## a-Ge49Te30Se21
ML-r²SCAN+rVV10 results
remark: a learned potential made the glass
formation energy relative to the pure elements: -0.01 eV/atom